Neural-network predictions for possibly hypothetical materials

[ML-r2SCAN + SOC] monoclinic Yb(H2PO2)3 (C2/m, #12): r2SCAN band gap with spin-orbit coupling = 1.1 eV
[ML-HSE06] rhombohedral BaSr2Sc2As6O19 (R32, #155): optical reflectivity at photon energies below E_g = 0.07